# Values estimated by a neural network for possibly hypothetical materials (not first-principles results)

Compound	Symmetry	System	Functional	Remark	Result
K2Ag2NpSe4	C2/m	Y on K's site, in the growth that favours it most	ML-r2SCAN+rVV10 with HSE06 band edges	further charges may be stable	formation energy with Fermi level in mid gap 2.06 eV
Bi2O2(SeO3)	Aem2	Yb on Bi's site, in the growth that favours it most	ML-r2SCAN+rVV10 with HSE06 band edges	further charges may be stable	formation energy with Fermi level in mid gap 0.40 eV
Ba2SnO4	I4/mmm	O interstitial, Δμ at the growth limit of lowest defect ΔHf	ML-r2SCAN with HSE06 band edges	further charges may be stable	formation energy with Fermi level in mid gap 1.92 eV
MgTe	F-43m	Al substituting for Mg, Δμ at the growth limit of lowest defect ΔHf	ML-r2SCAN+rVV10 with HSE06 band edges	further charges may be stable	formation energy with Fermi level in mid gap 0.12 eV
AgCd2GaS4	P4122	Ag vacancy defect, Δμ at the growth limit of lowest defect ΔHf	ML-r2SCAN with HSE06 band edges	further charges may be stable	formation energy with Fermi level in mid gap 0.43 eV
Tm3B5S12	Pmna	Br in an interstitial position, Δμ at the growth limit of lowest defect ΔHf	ML-r2SCAN with HSE06 band edges	further charges may be stable	formation energy with Fermi level in mid gap 3.35 eV
Zn2BiVO6	Cmc21	F substituting for O, Δμ at the growth limit of lowest defect ΔHf	ML-r2SCAN with HSE06 band edges	further charges may be stable	formation energy with Fermi level in mid gap 0.15 eV
BiS2	C2/m	Sr substituting for Bi	an ML model of the study of a defect (r2SCAN+rVV10, against HSE06's band edges, with one trapped carrier's self-interaction removed)	further charges may be stable	defect's formation energy in mid-gap, under the growth that favours it 0.41 eV
P	Cmce	substitutional C, Δμ at the growth limit of lowest defect ΔHf	ML-r2SCAN+rVV10 with HSE06 band edges	further charges may be stable	formation energy with Fermi level in mid gap 1.71 eV
LaGaO3	Pnma	Si on Ga's site	an ML model of the study of a defect (r2SCAN, against HSE06's band edges, with one trapped carrier's self-interaction removed)	further charges may be stable	defect's formation energy in mid-gap, under the growth that favours it 0.45 eV
GaS	Pnnm	S vacancy, in the growth that favours it most	ML-r2SCAN with HSE06 band edges	further charges may be stable	formation energy with Fermi level in mid gap 1.64 eV
Ti8SnPb7Cl4O28	Pmm2	Mg substituting for O, Δμ at the growth limit of lowest defect ΔHf	ML-r2SCAN with HSE06 band edges	further charges may be stable	formation energy with Fermi level in mid gap 2.82 eV
Na2BiInS4	P2/m	Mg substituting for Na	an ML model of the study of a defect (r2SCAN, against HSE06's band edges, with one trapped carrier's self-interaction removed)	further charges may be stable	defect's formation energy in mid-gap, under the growth that favours it -0.07 eV
Mg18GeSe6S13	R3	As on S's site	an ML model of the study of a defect (r2SCAN+rVV10, against HSE06's band edges, with one trapped carrier's self-interaction removed)	further charges may be stable	defect's formation energy in mid-gap, under the growth that favours it 1.09 eV
CaCl2·H2O	Pnma	S on O's site, in the growth that favours it most	ML-r2SCAN with HSE06 band edges	further charges may be stable	formation energy with Fermi level in mid gap 1.63 eV
Ag3PSe4	Pmn21	N on Se's site, in the growth that favours it most	ML-r2SCAN with HSE06 band edges	further charges may be stable	formation energy with Fermi level in mid gap 2.29 eV